Surrogate-model predictions

Formula, Theory, Interface separation energy [J/m2]
P-6m2 NbN(10-12) on Pm-3m VIr3(100), surrogate r²SCAN+rVV10, 5.03
face-centered cubic Ag(100)/trigonal PtSe2(0001), surrogate r²SCAN+rVV10, 0.98